Au$_{5}$Ir$_{3}$Sn$_{2}$S$_{10}$ (Pnn2, no. 34), (010) face, from the bulk band edges
functional: ML-r²SCAN+rVV10
valence band maximum below the vacuum level: 5.59 eV

Al$_{3}$Sc$_{2}$Y$_{15}$ (C2/m, no. 12)
functional: ML-r²SCAN
rigidity modulus: 27.5 GPa

BaZrO$_{3}$/PbSnO$_{3}$, coherently strained to (001)-oriented SrZr$_{0.75}$Sn$_{0.25}$O$_{3}$
functional: an ML model of a dielectric-dependent hybrid+SOC
remark: this method failed a lab check
conduction-band offset (PbSnO$_{3}$ minus BaZrO$_{3}$): -1.44 eV

Ga2SbAs (P21), (10-2) surface, from the bulk band edges
functional: ML-r²SCAN+rVV10
valence band maximum below the vacuum level: 4.81 eV

Sn$_{2}$PdRb$_{6}$ (R$\bar{3}$m, no. 166), (0001) face
functional: ML-r²SCAN
work function φ: 1.78 eV

dipotassium molybdate (Pnma, no. 62)
functional: ML-HSE06
estimated band-gap energy: 6.14 eV

iron-tantalum-phosphorus metallic glass (69 at.% Fe, 17 at.% Ta and 14 at.% P)
functional: ML-r²SCAN
remark: a learned potential made the glass; the modulus is about 15% above a fully relaxed glass's
elastic modulus (E): 155 GPa

Nd$_{5}$SeO$_{5}$ (C2/m, no. 12)
functional: ML-r²SCAN
remark: 4f levels left out
estimated band-gap energy: 0.00 eV

amorphous Ti49Si44N7 at 2.334 g/cm³
functional: ML-r²SCAN+rVV10
remark: a learned potential made the glass
ΔE$_{f}$: -0.50 eV atom⁻¹

Be$_{3}$HgSe$_{4}$ (Pmn2$_{1}$, no. 31), carriers: holes
functional: ML-HSE06 with spin-orbit coupling where it matters, averaged at 300 K, over all directions
average effective mass of holes with the HSE06 hybrid functional: 0.63 mₑ

Sn$_{4}$Rb$_{2}$SBr$_{8}$ (I4/m, no. 87)
functional: ML-HSEsol
remark: without LO-TO splitting
maximum zone-center phonon frequency (no LO-TO splitting): 252 cm⁻¹

Pca21 HfO2(100) on Pna21 LiB3O5(100)
functional: ML-r²SCAN+rVV10 with HSE06 band edges
valence-band offset (HfO$_{2}$ minus LiB$_{3}$O$_{5}$): 0.58 eV

KGeSnO$_{7}$P (P2$_{1}$, no. 4)
functional: ML-r²SCAN
formation energy per atom: -2.13 eV atom⁻¹

Mo$_{2}$Ca$_{3}$O$_{7}$ (Cmc2$_{1}$, no. 36)
functional: ML-HSE06
high-frequency dielectric constant ε$_{∞}$: 5.07

GaSe2 (P-1, no. 2), praseodymium substitutional on selenium, in the growth that favours it most
functional: ML-r²SCAN with HSE06 band edges
remark: further charges may be stable
defect formation energy at mid-gap: 2.48 eV

film of Cu$_{3}$VSe$_{4}$ (100) [P$\bar{4}$3m] on WSe$_{2}$ (0001) [P6$_{3}$/mmc]
functional: ML-r²SCAN+rVV10 with HSE06 band edges
valence-band offset (Cu$_{3}$VSe$_{4}$ minus WSe$_{2}$): 0.31 eV

magnesium titanate (R3c, no. 161), $\mathrm{Ti_{Mg}}$, in the growth that favours it most
functional: ML-r²SCAN with HSE06 band edges
remark: further charges may be stable
defect formation energy at mid-gap: -2.53 eV

Al2Sn2Se5 (C2/m), (100) surface
functional: ML-r²SCAN+rVV10
valence band maximum below the vacuum level: 4.93 eV

Co$_{2}$BaSi$_{2}$ (Pmmm, no. 47)
functional: ML-r²SCAN
orientation-averaged linear expansion coefficient α(300 K): 10.2 ppm/K

a-Ba$_{0.6}$Ti$_{0.4}$O$_{1.97}$N$_{0.22}$ gate dielectric on 4H-SiC
functional: ML-r²SCAN with hybrid band edges
remark: a learned potential made the glass; this method failed a lab check
conduction-band offset (Ba$_{0.6}$Ti$_{0.4}$O$_{1.97}$N$_{0.22}$ minus 4H-SiC): 0.34 eV

KNa$_{3}$S$_{2}$ (P4$_{2}$/mnm, no. 136)
functional: ML-r²SCAN
remark: without LO-TO splitting
maximum zone-center phonon frequency (no LO-TO splitting): 274 cm⁻¹

monolayer SnO on Fe(100)
functional: ML-r²SCAN+rVV10
unrelaxed work of adhesion: 1.75 J m-2

Y$_{2}$PtS$_{2}$O$_{14}$Te$_{2}$ (P$\bar{1}$, no. 2), Te and Y on each other's sites, charge: 0
functional: ML-r²SCAN
antisite pair formation energy (nearby sites): 1.89 eV

amorphous tungsten-nitrogen-hydrogen (82 at.% W, 4 at.% N and 14 at.% H, 2.339 g/cc)
functional: ML-r²SCAN+rVV10
remark: a learned potential made the glass
ΔE$_{f}$: 0.49 eV atom⁻¹

ZrHf$_{3}$N (C2/m, no. 12)
functional: ML-r²SCAN
rigidity modulus: 73 GPa

ScNb2B4 (Immm), (017) surface
functional: ML-r²SCAN
work function φ: 3.89 eV

SnSrSe$_{2}$ (Fd$\bar{3}$m, no. 227)
functional: ML-r²SCAN
r2SCAN-calculated ε$_{inf}$: 8.7

a-B-Si-Ge-O (cation ratio B:Si:Ge = 45:33:22)
functional: ML-r²SCAN+rVV10
remark: a learned potential made the glass
gravimetric density: 2.41 g/cm³

Li2CdGeS4 (P1)
functional: ML-r²SCAN
formation energy per atom: -0.99 eV atom⁻¹

SrCrMgAsO6 (R3), neutral O vacancy, O-rich
functional: ML-r²SCAN
defect formation energy: 4.17 eV

WTiB (Cmcm, no. 63), (210) face
functional: ML-r²SCAN
work function φ: 4.66 eV

TlRbIClO$_{6}$ (R3m, no. 160)
functional: ML-r²SCAN
lattice contribution to the thermal conductivity at 300 K (directional average, single isotope per element, r2SCAN + BTE): 0.57 W/m-K